Estimates, from a fitted model

Columns: ML-estimated fundamental gap [eV]; ML-estimated coefficient of thermal conductivity [W/(m K)]; ML-estimated modulus of compression [GPa]
VBiSe₁.₉₄Te₀.₀₆O₈: 2.28 1.27 47.3
Mo0.99Ga0.01Se2: 1.43 27.9 45.2
Fd-3m Ce2Hf2O7: 3.03 2.85 176
Cs₂NaFeBr₀.₄I₅.₆: 1.82 0.498 13.2
KBaInS3: 3.27 1.24 28.0
monoclinic HgKAsSe₃ (Cc): 1.84 0.478 19.3
monoclinic Cd₂ZnTe₁.₀₈S₁.₉₂ (Cc): 2.10 2.34 59
Sb2AuS4Cl: 1.65 0.85 25.9
CuV₂Ta₂O₁₁: 1.81 2.57 98
Pb₀.₈₈Sr₀.₁₂S: 1.04 0.84 50.1
As₀.₉₂P₀.₀₈S: 2.32 1.28 11.7
Co₀.₁Zn₁.₉V₂O₇: 2.27 2.35 69
ZnO₀.₉Te₀.₁: 2.37 7.5 126
Al₀.₅₈In₀.₄₂Sb: 1.24 6.4 53
Al₀.₁Cd₀.₉₆Sb₀.₀₄Te₀.₉: 1.42 1.54 40.7
FeTa₀.₈Nb₁.₂O₅.₈₅P₀.₁: 1.65 2.21 177
FePSe: 0.29 12.6 130
Bi₂Sn₂AgSe₂I₇: 1.31 0.273 18.1
orthorhombic CsPbI₂.₀₇Br₀.₉₃ (Pnma): 1.96 0.229 13.3
In₀.₄B₀.₆N: 3.00 14.6 197
GaP0.96Sb0.04: 2.12 37.0 85
InSeF: 2.17 2.75 45.3
AgIn₂ScS₆: 1.61 1.30 66
AgCu2O2: 1.45 2.82 104
K₂CdSe₂S₀.₀₆O₅.₉₄: 4.82 1.27 40.6
Li0.92GaCu0.08O2: 3.15 7.2 100
CaMg2Al0.7Ga0.3N3: 3.46 3.73 117
ZnY₂Se₄: 1.81 2.14 62
monoclinic CrCa₂O₅ (C2/m): 2.05 3.02 64
AlP₀.₀₄N₀.₉₆: 5.59 46.1 202
In₀.₉₄Al₀.₀₆As: 0.55 9.8 60
Pr0.26Ca0.74MnO3: 1.51 2.94 182